Properties predicted by machine learning for materials that may not exist (not calculations)

Oᵢ migration in tin(IV) oxide (SnO₂) (P4₂/mnm) (path: the easiest) was studied in ML-HSE06 on a learned potential's paths, where its migration barrier equals 0.89 eV.